# Values estimated by a neural network for known or invented materials (not calculations)

When a-Zr0.56Al0.19Hf0.17Ta0.08O1.12N0.55 is calculated with ML-r²SCAN+rVV10 (remark: a learned potential made the glass), the material density is 6.33 g/cm^3.